These calculated values have been blurred a little, so none is exact.

Checked the approximate HSE06 segregation energy E$_{seg}$ from the GaAs interior for H_i at the In$_{0.5}$Ga$_{0.5}$P/GaAs(001) heterointerface (1.56·10¹⁴ at./cm²) and got about -0.20 eV.
Approximate r2SCAN | a native O interstitial in α-Al$_{2}$O$_{3}$ | ε(0/+) − E$_{v}$ | 0.63 eV
According to approximate HSE06, the solute energy difference (germanium interior minus silicon interior) for the Ge/Si(111) heterojunction with Br incorporated interstitially at the interface (1.95·10¹⁴ at./cm²) (remark: another sort of site lies lower) equals about -0.5 eV.
Within approximate HSE06, the migration energy barrier along the [0 0 1] direction for $\mathrm{Mn_{i}}$ diffusion in α-quartz GeO$_{2}$ (No. 152, doubly positive, unpaired electrons: 5) comes to about 0.0 eV.
The pairing energy for neutral pair from neutral constituents (positive means attraction) that approximate HSE06 assigns to the complex formed by a substitutional Au dopant and a substitutional S dopant in Si is about 2.05 eV.
The approximate r2SCAN result for the acceptor ionization energy (−/0) of the complex formed by substitutional B on the Si site and substitutional Sn on the Si site in low quartz (SiO$_{2}$) is about 0.9 eV.
For the Si$_{0.5}$Ge$_{0.5}$/Si(111) heterostructure with an interfacial Ge or Si atom replaced by Al (0.65·10¹⁴ at./cm²) (remark: the alloy is an ordered stand-in), we find the approximate r2SCAN segregation energy E$_{seg}$ from the Si$_{0.5}$Ge$_{0.5}$ interior to be 0.0 eV.
